Machine-learning estimates, not calculations

[estimated r²SCAN+rVV10] tetragonal Ba2HfS4(001)/antifluorite K2Te(110) interface: work of separation = 0.33 J/m²
[estimated r²SCAN+rVV10] rhombohedral Bi4Se3(0001)/cubic Cs2GeF6(111) interface (remark: this method failed a lab check: work of separation): work of separation = 0.18 J/m²